{"formula": "MoPt2Si3 contact on O-terminated diamond (100)", "xc": "ML-r²SCAN", "energy per unit interface area [J m-2]": -2.2}
{"formula": "indium thiobromide (InSBr)", "sg": "Immm", "xc": "ML-r2SCAN+rVV10", "average electron effective mass [m₀]": 0.3}